Estimates, from a fitted model

For each compound: ML-estimated bulk modulus [GPa]; ML-estimated Debye temperature [kelvins]; ML-estimated atomic volume Ω [Å³ per atom]
LaSb₁₂C₄ = 53 222 24.4
Cu₀.₄Mg₀.₆I₂O₆ = 38.5 278 14.40
FeSi4 = 144 674 13.75
AlO (aluminum monoxide) (P6₃mc, no. 186) = 118 640 12.53
Cr₂AlRu = 184 516 13.04
Ni₂₅Fe₆S₂₇ (Pm3̄m, no. 221) = 107 385 14.48
Na₀.₉₄Ti₀.₉₃Ni₀.₀₇O₂ = 122 586 10.89
Ga₀.₀₅Hg₀.₉₅ (R3̄m, no. 166) = 34.2 83.3 24.0